{"compound": "Ca2Lu2AlSn3", "space_group": "P6_3mc, no. 186", "method": "ML-DFT (r2SCAN)", "plasma energy in r2SCAN [eV]": 2.39}
{"compound": "hexagonal La(0001) on an orthorhombic Ti3B4(001) substrate", "method": "ML-r²SCAN+rVV10", "remark": "this method failed a lab check", "work of separation [J/m²]": 2.23}
{"compound": "orthorhombic KAs(010)/monoclinic Lu2WO6(001) junction", "method": "ML-r²SCAN+rVV10 with HSE06 band edges", "valence offset (film less substrate) [eV]": 3.93}
{"compound": "Si(110) with a Lu5Si3 overlayer, with Mg segregated at the interface", "method": "ML-r²SCAN with HSE06 band edges", "remark": "this method failed a lab check", "electron barrier [eV]": 0.31}